Surrogate-model predictions

At the estimated r2SCAN+rVV10 level, monoclinic molybdenum dioxide (10-1)/fcc cobalt(111) shows a work per unit area to separate the interface into two free surfaces of 2.09 J/m².
According to estimated r2SCAN+rVV10, Sc(0001) on MoB2(01−12) (rhombohedral MoB2 structure) (remark: this method has passed no lab check, and failed one on pairs that react) has a reversible work per unit area to separate the interface into two free surfaces of 4.16 J/m².